Estimates for ideal, clean interfaces

TiSi2(111) [Fddd] on top of tetragonal TiAl(001) by ML-estimated r2SCAN+rVV10 => ideal work of separation 4.15 J/m^2